Surrogate-model predictions

When Fm-3m Co2FeAl(111) on Pm-3m PrMg(111) is calculated with ML-r2SCAN+rVV10, the work of separation is 3.22 J/m².